Calculated results with some random noise added

Task: estimate the approximate DFT-HSE06 result for the complex formed by a monovacancy and Pt at a substitutional site (VSi–PtSi) in c-Si.
Answer: E_bind (positive if bound) for neutral pair from neutral constituents 2.59 eV

Task: estimate the approximate DFT-HSE06 result for the complex formed by a substitutional B impurity at the Si site and a substitutional B impurity at the Si site (BSi–BSi) in Hf1 O4 Si1 in I4₁/amd.
Answer: E_bind (positive if bound) for (B_Si-B_Si)²⁻ from B_Si⁻ + B_Si⁻ -0.2 eV

Q: What does approximate DFT-HSE06 give for a vacancy of N next to interstitial H in Si2N2O in Cmc21 (remark: v_N–H_i(0) can rearrange into a lower defect; v_N–H_i can rearrange into a lower defect; v_N(0) can rearrange into a lower defect; v_N can rearrange into a lower defect)?
A: The E_bind (positive if bound) for neutral pair from neutral constituents is 3.38 eV.

Q: What does approximate DFT-HSE06 give for Mg on Si's site next to O on N's site in β-Si3N4 in P63/m (remark: the host may rearrange around Mg_Si–O_N(-3); the host may rearrange around O_N(-1))?
A: The E_bind (positive if bound) for (Mg_Si-O_N)³⁻ from Mg_Si²⁻ + O_N⁻ is -0.6 eV.